Estimates, from a fitted model

# ML-estimated band gap [eV]; ML-estimated thermal conductivity k [W/(m K)]; ML-estimated bulk modulus K [GPa]; ML-estimated volume per atom [Å³]
Si0.2Ge0.8H2CBr2 is 3.58 1.19 8.5 20.5
GaBS3 (space group Pna21) is 3.28 3.35 39.6 19.31
Al0.39In0.61P is 2.25 12.1 77 23.3
Ta0.5Hf0.18N0.82O1.5 is 2.92 3.30 115 13.50
Ca6Se5O is 3.88 4.40 56 24.0
Cs3Yb2EuBr9Cl3 is 2.82 0.76 15.3 35.7
GeO0.98S0.02 is 2.29 3.66 39.0 15.75
Cu0.3GeZn0.7O3 is 3.38 4.92 118 11.33
TeBiAsS2 (space group R-3m) is 0.54 0.74 42.5 25.8
TbInSe3 is 1.45 0.90 51 26.1
Rb2AgIBr2 is 3.35 0.352 15.7 37.2
YbKMn3Se6S2 is 0.70 1.15 36.7 23.4
RbNdGeO4 is 5.25 1.99 78 15.98
BaSe0.1Te0.9 is 3.07 2.90 33.5 41.4
Mg3N1.85S0.15 is 3.03 7.1 118 12.60
La0.99Ce0.01I3 is 3.26 0.69 24.4 38.4
MgCdCu2S4 is 1.80 3.01 70 20.3
Ca2CuO12Tb4W is 2.43 1.79 149 12.69
Sr3In2GaAs3P2 is 1.03 1.36 51 26.0
C4H19Cs19Hg4.9Cd2.1N4Se19 is 2.22 0.463 15.2 26.4
LuMn0.95Zn0.05O3 is 1.27 3.25 179 11.84
Ni0.25Fe0.75O1.92 is 0.79 8.0 142 10.07
Rb2PbBr5.06Cl0.94 (space group Fm-3m) is 2.16 0.395 13.0 34.5
Tl0.75Rb0.25ErTe2 is 1.17 0.73 30.4 34.1
Ba4.9Sr0.1Mn5O13 (space group P4/m) is 1.50 2.31 122 13.64
Ba2GdAl3O8 is 5.86 2.13 97 15.35
SrGa2GeSe6 is 2.31 0.70 38.7 25.8
Al0.9In0.1N is 4.96 18.9 193 10.90
FInS4Sb2 is 1.84 0.92 29.7 22.9
Ag3TaS3.92Se0.08 is 2.54 0.81 24.6 25.0
Be3P2 is 1.56 19.6 98 12.79
Ba3Ge(AsS4)2 is 2.22 0.81 31.8 26.7